ML-r2SCAN gives the (1 1 1) face of orthorhombic Fe1 Mo2 W1 (space group #35) a surface energy of 3.1 J/m2.
ML-r²SCAN+rVV10 predicts that the (1 2 0) face of orthorhombic ordered CdSe0.25S0.75 (space group #31) has a surface energy of 0.5 J/m2.
ML-r²SCAN+rVV10 gives the (1 0 -1) face of triclinic Cu9 In4 Se18 V3 (space group #2) a surface energy of 0.4 J/m2.
ML-PBEsol predicts that the (10-10) face of hexagonal C2 Mo3 V1 (space group #194) has a surface energy of 2.8 J/m2.
ML-r²SCAN+rVV10 gives the (1 1 -3) face of monoclinic Cd2 Hf5 (space group #15) a surface energy of 1.9 J/m2.
ML-r2SCAN predicts that the (10-14) face of rhombohedral Be3 Cu1 Ga1 O5 (space group #160) has a surface energy of 1.5 J/m2.
ML-r²SCAN+rVV10 gives the (0 0 1) face of monoclinic Br2 Cs5 O1 (space group #5) a surface energy of 0.1 J/m2.
ML-r²SCAN+U gives the (10-11) surface of IrTa3O6 (space group R-3) a surface energy of 1.1 J/m2.
ML-r2SCAN predicts that the (1 1 0) face of tetragonal Mo1 Pt2 Ta1 (space group #123) has a surface energy of 2.6 J/m2.
ML-r2SCAN gives the (1 1 1) face of orthorhombic Hf1 Mg2 Zr4 (space group #65) a surface energy of 1.5 J/m2.
ML-r2SCAN gives the (211) surface of CoIn8 (space group I422) a surface energy of 0.5 J/m2.
ML-r2SCAN gives the (0001) face of trigonal H3 I1 Sr2 (space group #164) a surface energy of 0.3 J/m2.
ML-r2SCAN gives the (0001) face of hexagonal Ag35 Ca1 (space group #187) a surface energy of 0.9 J/m2.
ML-r2SCAN predicts that the (12-32) face of rhombohedral Cd1 Ni6 S8 (space group #148) has a surface energy of 0.5 J/m2.
ML-r2SCAN gives the (1 1 1) face of orthorhombic Au1 Rh1 Zr1 (space group #62) a surface energy of 1.6 J/m2.
ML-r2SCAN predicts that the (0 1 0) face of orthorhombic Ba1 Bi1 Pt1 (space group #62) has a surface energy of 0.6 J/m2.
ML-r2SCAN gives the (1 2 1) face of tetragonal Ba2 Ga1 Nb1 O6 (space group #87) a surface energy of 1.1 J/m2.
ML-r2SCAN predicts that the (0 1 1) face of orthorhombic In3 Na2 (space group #71) has a surface energy of 0.4 J/m2.
ML-r2SCAN predicts that the (0001) face of rhombohedral O1 Ru3 (space group #155) has a surface energy of 1.2 J/m2.
ML-r²SCAN+rVV10 predicts that the (0 0 1) face of monoclinic Mg1 Sb2 Se4 (space group #12) has a surface energy of 0.2 J/m2.
ML-r2SCAN gives the (20-21) surface of BaAg3Si2 (space group P6/mmm) a surface energy of 0.6 J/m2.
ML-r2SCAN gives the (2 1 3) face of tetragonal Al11 Ti5 (space group #119) a surface energy of 1.7 J/m2.
ML-r2SCAN gives the (1 3 1) face of orthorhombic N4 Zn1 Zr6 (space group #63) a surface energy of 1.9 J/m2.
ML-r²SCAN+rVV10 gives the (1 1 0) face of orthorhombic Ba1 Cu2 Se3 (space group #63) a surface energy of 0.5 J/m2.
ML-r2SCAN gives the (100) surface of K3VO4 (space group Pnma) a surface energy of 0.4 J/m2.
ML-r2SCAN gives the (102) surface of Hf3Sb (space group I-4) a surface energy of 1.7 J/m2.
ML-r2SCAN gives the (10-11) face of hexagonal In4 Si1 Sr1 (space group #191) a surface energy of 0.4 J/m2.
ML-r2SCAN predicts that the (0 0 1) face of orthorhombic Be3 N2 (space group #60) has a surface energy of 1.6 J/m2.
ML-r²SCAN+rVV10 gives the (1 1 0) face of tetragonal Cu8 Ge1 (space group #139) a surface energy of 1.8 J/m2.
ML-r2SCAN gives the (2 1 0) face of orthorhombic Ca2 Ir1 (space group #64) a surface energy of 0.7 J/m2.
ML-r2SCAN predicts that the (11-20) face of trigonal Au12 Ir8 Mg1 W1 Zr1 (space group #156) has a surface energy of 1.5 J/m2.
ML-r2SCAN gives the (1 0 0) face of monoclinic Al3 Cl5 H4 (space group #15) a surface energy of 0.1 J/m2.